Approximate values: calculated results with some random noise added.

The upper limit on E_mig for (0 1 0) in-plane diffusion that approximate DFT (r2SCAN) assigns to As migration by the interstitial mechanism in HfO2 (Pca21, polar orthorhombic, charge -1) is about 1.18 eV.
The approximate hybrid DFT (HSE06) data give the Eb for neutral pair from neutral constituents (positive means attraction) for Be on Si's site next to interstitial O in 4H-SiC (P63mc) (remark: Be_Si–O_i can rearrange into a lower defect) as 2.7 eV.
Approximate hybrid DFT (HSE06) Eb for neutral pair from neutral constituents (positive means attraction) for a complex of yttrium substituting for zirconium and hydrogen at an interstitial site (Y_{Zr}–H_{i}) in ordered Hf0.5Zr0.5O2 (Pc, ordered alloy structure): about 4.65 eV.
For Fm-3m Cu(100) on P-3m1 CaMg2N2(0001) (remark: this method failed a lab check: a barrier's change between two metals on one substrate), approximate r2SCAN+rVV10 with HSE06 band edges gives the n-type SBH as about 2.30 eV.
The value we adopt for the approximate hybrid DFT (HSE06) metastable (+1/0) level's depth below the conduction band minimum of a complex of fluorine substituting for oxygen and germanium substituting for zirconium (FO–GeZr) in monoclinic ZrO2 (P2_1/c) is 1.57 eV.
Using approximate r2SCAN+rVV10 with HSE06 band edges, we find that the conduction band offset of BiOCl with respect to MoSSe for BiOCl on MoSSe is -1.6 eV.
The approximate DFT (r2SCAN) prediction for the site energy when replacing a host atom in the second silicon atomic layer, with the main interface site taken as zero of the Si0.5Ge0.5/Si(110) heterostructure with an interfacial Ge or Si atom replaced by S (1.19×10¹⁴ cm⁻²) (remark: the alloy is an ordered stand-in) is about 0.04 eV.
With the approximate DFT (r2SCAN) functional, the grain boundary segregation free energy for Mo in Pt at 700 K works out to 0.0 eV.
Going by approximate DFT (r2SCAN), the diffusion activation energy for the indium–vacancy pair moving on the rhodium sublattice in fcc Rh should be about 3.41 eV.
For the arsenic impurity occupying silicon site 4 in plane 3, surrounded by 4 Si, at an amorphous Ti0.50Si0.50 contact on silicon (sample 14), the approximate r2SCAN (Ansatz, on VASP's structure) change in electron Schottky barrier height is about 0.03 eV.
In this work, the three-dimensional migration energy for hydrogen interstitial migration in zinc-blende BN (charge state +1) at the approximate hybrid DFT (HSE06) level is about 0.77 eV.
Q: What is the approximate hybrid DFT (HSE06) (-1/-2) level relative to the valence band maximum for a complex of hafnium substituting for aluminum and hafnium substituting for aluminum (HfAl–HfAl) in wurtzite AlN (P6_3mc)? A: about 5.00 eV.
